# Machine-learning estimates for known or invented materials

Q: What does ML-r2SCAN+U and HSE06 give for Ba2Cl2MnO6Se2 [P2_1/c, No. 14]?
A: The electronic permittivity is 3.18.

Q: What does ML-HSE06, on the structure from r2SCAN+rVV10 give for Mn15SiO17 [Pmm2]?
A: The electronic permittivity in HSE06 is 4.22.

Q: What does ML-HSE give for AgBrI2Na2 [P-1, No. 2]?
A: The electronic permittivity is 3.40.

Task: estimate the ML-HSE result for SnCuBiSe3 [Cmcm].
Answer: electronic permittivity 17.2

Q: What does ML-HSE06, on the structure from r2SCAN give for Br2Ca2HfO5Sn [P1, No. 1]?
A: The electronic permittivity is 3.54.

Q: What does ML-r²SCAN give for Ba2BiO6Sc [C2, No. 5]?
A: The electronic permittivity by r2SCAN is 4.66.

Task: estimate the ML-HSE result for Na5O5Ta [C2/c, No. 15].
Answer: electronic permittivity 2.66

Q: What does ML-HSE give for Mg3O9Os2Sn [P2_1, No. 4]?
A: The electronic permittivity is 5.69.

Task: estimate the ML-r²SCAN result for As5In2SbSe10Zn4 [P3m1, No. 156].
Answer: electronic permittivity by r2SCAN 9.9

Q: What does ML-r2SCANh give for BaZr(BO3)2 (barium zirconium borate) [R-3, No. 148]?
A: The electronic permittivity is 3.12.

Q: What does ML-r²SCAN give for AsCa2PZn [Cmc2_1, No. 36]?
A: The electronic permittivity is 8.7.

Q: What does ML-r²SCAN give for GeMoO5 [C2/m, No. 12]?
A: The electronic permittivity by r2SCAN is 4.95.

Task: estimate the ML-r2SCAN+rVV10 and HSE06 result for C8H10W2MnN4O2 [C2/c, No. 15].
Answer: electronic permittivity 3.33

Q: What does ML-r2SCAN and HSE06 give for BaInAg3GeS6 [P-1]?
A: The electronic permittivity is 5.75.

Task: estimate the ML-HSE result for KSe2Tb [R-3m, No. 166].
Answer: electronic permittivity 4.95

Q: What does ML-r²SCAN give for MgO3Zn2 [Cmc2_1, No. 36]?
A: The electronic permittivity by r2SCAN is 3.61.

Task: estimate the ML-r²SCAN result for BO6SbTe [P2_1, No. 4].
Answer: electronic permittivity by r2SCAN 3.82

Task: estimate the ML-r²SCAN result for CsCuO2 [C2, No. 5].
Answer: electronic permittivity by r2SCAN 3.85

Q: What does ML-r²SCAN give for Cs6CdAs2Se [R-3m]?
A: The electronic permittivity by r2SCAN is 4.70.

Task: estimate the ML-HSE result for Rb3Ta(O2)4 [I-42m].
Answer: electronic permittivity 2.51

Q: What does ML-r2SCAN+U+rVV10 and HSE06 give for VCr7Bi14F45 [P321]?
A: The electronic permittivity is 3.45.

Q: What does ML-r²SCAN give for BaBe4N4Sr [C2, No. 5]?
A: The electronic permittivity is 5.14.

Task: estimate the ML-r2SCAN and r2SCAN+rVV10 result for BiLiSe2 [Fd-3m, No. 227].
Answer: electronic permittivity 10.6

Task: estimate the ML-HSE result for CaCu2O6Sc2 [C2/m, No. 12].
Answer: electronic permittivity 4.04